non-crystalline Fe82B13W5 / ML-r2SCAN meta-GGA (remark: a learned potential made the glass) / mass density (ρ): 8.3 g/cm^3
ZnO-Al2O3-In2O3-Ga2O3 glass (molar ratio 48.5:22.7:19.7:9.1) / ML-r2SCAN+rVV10 (remark: a learned potential made the glass) / mass density (ρ): 5.2 g/cm^3
amorphous Si61Al28Zn11 oxide / ML-r2SCAN+rVV10 (remark: a learned potential made the glass) / mass density (ρ): 2.6 g/cm^3
Ga2O3-doped La2O3 glass (9 mol% Ga2O3) / ML-r2SCAN+rVV10 (remark: a learned potential made the glass) / mass density (ρ): 6.1 g/cm^3
non-crystalline Zr40Cu31B18Si11 / ML-r2SCAN meta-GGA (remark: a learned potential made the glass) / mass density (ρ): 6.6 g/cm^3
Si0.52Al0.35B0.13O1.41N0.23 glass / ML-r2SCAN+rVV10 (remark: a learned potential made the glass) / mass density (ρ): 2.5 g/cm^3
GeO2-Y2O3-SiO2 glass (molar ratio 64.2:21.2:14.5) / ML-r2SCAN+rVV10 (remark: a learned potential made the glass) / mass density (ρ): 4.5 g/cm^3
amorphous Hf76Y24 oxide / ML-r2SCAN+rVV10 (remark: a learned potential made the glass) / mass density (ρ): 8.5 g/cm^3
Te64Ga30Sb6 glass / ML-r2SCAN+rVV10 (remark: a learned potential made the glass) / mass density (ρ): 5.4 g/cm^3
Si0.46Ca0.45B0.09O0.72N0.52 glass / ML-r2SCAN+rVV10 (remark: a learned potential made the glass) / mass density (ρ): 2.8 g/cm^3
amorphous Ge25Si30Se45 / ML-r2SCAN+rVV10 (remark: a learned potential made the glass) / mass density (ρ): 3.9 g/cm^3
amorphous Ba72Co28 oxynitride with 39% N / ML-r2SCAN+rVV10 (remark: a learned potential made the glass) / mass density (ρ): 5.4 g/cm^3